| Crystal | Space group | Method | Resistivity × MFP, worst axis [×10⁻¹⁶ Ω m²] |
|---|---|---|---|
| Sc2V4Si5 | Ibam | ML-r²SCAN | 52 |
| HfNb3Au8 | No. 63 | ML-r²SCAN | 30.7 |
| iridium disulfide | No. 2 | ML-r²SCAN | 102 |
| Hf2Zr9Cu16Ni9 | No. 115 | ML-r²SCAN | 37.5 |
| Sr2Al3ZnSnPt3 | No. 98 | ML-r²SCAN | 25.6 |
| Cr4Ti | No. 12 | ML-r²SCAN | 39.3 |
| Y3Nb3Ga2Ge7 | No. 156 | ML-r²SCAN | 54 |
| Mn4AlSnGe | No. 1 | ML-r²SCAN | 44.0 |
| CrFeGaGe | No. 44 | ML-r²SCAN | 49.6 |
| GdMg2Sc3Al2 | No. 164 | ML-r²SCAN | 33.7 |
| SrNi2Sb2 | No. 129 | ML-r²SCAN | 30.1 |
| Ni6GaB2 | No. 189 | ML-r²SCAN | 15.0 |
| IrCu4 | I4/m | ML-r²SCAN | 13.3 |
| Ga8Bi2Ge | No. 12 | ML-r²SCAN | 24.3 |
| BaCa4Pd2 | Ima2 | ML-r²SCAN | 44.9 |
| LaCd2Al2 | No. 139 | ML-r²SCAN | 29.5 |
| ScGa2Zn2 | No. 11 | ML-r²SCAN | 32.1 |
| NbVPtRh | No. 47 | ML-r²SCAN | 11.9 |
| Mn2Pt5Ge | No. 55 | ML-r²SCAN | 59 |
| La3Au2Ni | No. 12 | ML-r²SCAN | 27.5 |
| Mg5IrAu | No. 123 | ML-r²SCAN | 15.3 |
| Am3Fe9H13 | No. 25 | ML-r²SCAN | 64 |
| MgZr4C3 | No. 194 | ML-r²SCAN | 57 |
| Tm3Cu4Ge4 | No. 12 | ML-r²SCAN | 45.5 |
| Ba3Ni3Al2 | No. 63 | ML-r²SCAN | 54 |
| MnGaAs2 | I-42d | ML-r²SCAN | 25.8 |
| BiSb3Te4 | No. 71 | ML-r²SCAN+rVV10 | 62 |
| ZrNiAs | No. 194 | ML-r²SCAN | 23.4 |
| Ba2Sr3SnTe4 | No. 111 | ML-r²SCAN | 860 |
| Sc4Nb2C3As3 | No. 15 | ML-r²SCAN | 51 |
| Ac2Ta9Al6Ge11 | Cmcm | ML-r²SCAN | 80 |
| Y2ZrFe9 | R-3m | ML-r²SCAN | 22.7 |